Estimates from a network trained on simulations for materials that may not exist (not first-principles results):

Task: estimate the ML-r2SCAN+U and HSE06 result for O8 Pt3 Ti1 (#115).
Answer: electronic polarizability volume 23.7 Å³ per formula unit